Surrogate-model predictions

{"compound": "monoclinic HfO2", "system": "K atom occupying a Hf site next to substitutional La on the Hf sublattice", "method": "ML-estimated HSE06", "fixed-charge binding energy (q = -4) [eV]": -0.3}